Estimates for ideal, clean interfaces

CuCl(110) with a Ti₂N(210) overlayer; surrogate r2SCAN+rVV10 (remark: this method failed a lab check: work of separation); interface separation energy: 2.3 J/m2
TlBiTe₂(0001) with a Hf₂Ge(112) overlayer; surrogate r2SCAN+rVV10 (remark: this method failed a lab check: work of separation); interface separation energy: 1.4 J/m2
MgWO₄(110) with a TaO₂(100) overlayer; surrogate r2SCAN+rVV10 (remark: this method failed a lab check: work of separation); interface separation energy: 1.5 J/m2
Cmcm Nb2B3(010) on Fd-3m Si(111); surrogate r2SCAN+rVV10 (remark: this method failed a lab check: work of separation); interface separation energy: 3.6 J/m2
Li(111) with a CrB₄(001) overlayer; surrogate r2SCAN+rVV10; interface separation energy: 2.5 J/m2
Na₂Te(111) with a MoB₂(101̄4) overlayer; surrogate r2SCAN+rVV10 (remark: this method failed a lab check: work of separation); interface separation energy: 0.7 J/m2
Na(110) with a Ti₂InN(0001) overlayer; surrogate r2SCAN+rVV10; interface separation energy: 1.6 J/m2
Fm-3m Co2MnSn(100) on Fm-3m HoAs(100); surrogate r2SCAN+rVV10; interface separation energy: 3 J/m2
InP(111)A with a KYS₂(0001) overlayer; surrogate r2SCAN+rVV10; interface separation energy: 0.4 J/m2
P6/mmm ThNi2(0001) on R-3m NaScO2(0001); surrogate r2SCAN+rVV10 (remark: this method failed a lab check: work of separation); interface separation energy: 0.7 J/m2
Ag(110) with a Ti₃Ge(110) overlayer; surrogate r2SCAN+rVV10; interface separation energy: 2.3 J/m2
Ar(110) with a Si₂N₂O(110) overlayer; surrogate r2SCAN+rVV10; interface separation energy: 0.1 J/m2